These notes report only estimates from a machine-learned model of what the named methods would give, not calculations or measurements. Some random noise has been added.

Checked the ML-HSE06 neutral complex binding energy for Ge (Fd-3m) with substitutional Al sitting right next to Si on the Ge sublattice and got 0.22 eV.
The ML-HSE06 functional places the neutral-pair binding energy for a complex of a substitutional Hf atom and one Cl atom in an interstitial position at nearest-neighbour separation in germanium at 1.3 eV.
We report the ML-HSE06 trapping energy (energy released when the neutral cluster binds one more neutral interstitial) for the complex formed when an extra Ni atom between lattice sites joins the vacancy-centred N2V cluster in Si as 1.78 eV.
The ML-HSE06 neutral complex binding energy for Zn on a host lattice site with the Fe_i defect as its nearest neighbour in Ge (Fd-3m) is 1.4 eV.
Using ML-HSE06, we find that the binding energy (neutral pair relative to its separate neutral parts, positive if bound) for a pair of adjacent defects in SiGe, ordered as zinc blende (the real alloy is random) comprising C at an interstitial site and Cr substituting for Ge is about 2.7 eV.
What does ML-HSE06 give for the interstitial-to-cluster binding energy of an extra Ta atom between lattice sites bound to the vacancy-dopant cluster CV in silicon (remark: all defects neutral)? 4.4 eV.
Question: For germanium containing Zn at an interstitial site attached to a cluster of two In substituted next to a vacancy (remark: all defects neutral), what is the binding energy of the added interstitial in ML-HSE06? Answer: 3.0 eV.
The ML-HSE06 prediction for the neutral-state binding energy of Ge (Fd-3m) containing one Zr atom in an interstitial position and interstitial vanadium as nearest neighbours is 1.8 eV.
When Ge (Fd-3m) with a single N interstitial sitting right next to Cd substituting for Ge is treated with ML-HSE06, the binding energy (separated minus paired, all defects neutral) is 1.63 eV.
The total binding energy for a vacancy with one As and three Sn on neighbouring lattice sites in germanium (remark: all defects neutral), according to ML-HSE06, is 3.0 eV.
For Cr on a host lattice site immediately neighbouring Nb at an interstitial site in silicon, the neutral-pair binding energy at the ML-HSE06 level of theory is 2.6 eV.
With the ML-HSE06 functional, the pair binding energy for the Al interstitial as a nearest neighbour of Mo on the Ge sublattice in germanium (remark: all defects neutral) works out to 2.4 eV.
The neutral-pair binding energy (positive when the pair is more stable than its separate neutral parts) for the Ca-on-Si substitution immediately neighbouring the V_Si defect in SiGe, according to ML-HSE06, is 3.0 eV.
The ML-HSE06 value of the pair binding energy for interstitial vanadium and substitutional Cl side by side in silicon (remark: all defects neutral) is about 2.2 eV.
For an interstitial Ni atom immediately neighbouring a vacant lattice site in Ge (Fd-3m) (remark: all defects neutral), the pairwise binding energy at the ML-HSE06 level of theory is about 3.1 eV.
If ML-HSE06 is used for a vacant site bordered by three Al and one Sn in substitutional positions in Si (Fd-3m), the resulting total association energy (energy released when the vacancy and all dopants come together, all species neutral) is 4.52 eV.
Q: What is the ML-HSE06 binding energy for the nearest-neighbour pair of one C atom in an interstitial position and interstitial Ru in SiGe (F-43m) (remark: all defects neutral)? A: 1.3 eV.
For a monovacancy with one Ga and one In substituted in its first shell in Si, the ML-HSE06 total binding energy (energy released on assembling the neutral cluster from isolated neutral defects) is about 4.0 eV.
